Learned estimates of DFT results for possibly hypothetical materials:

ordered GaSb0.125As0.875 [No. 31], (010) facet, from the bulk band edges
functional: ML-hybrid DFT (HSE06)
VBM depth below vacuum: 5.00 eV

Ge covered by a-Ca0.5Nb0.5O1.5N0.17
functional: ML-r2SCAN with hybrid band edges
remark: a learned potential made the glass; this method failed a lab check
electron injection barrier: 1.84 eV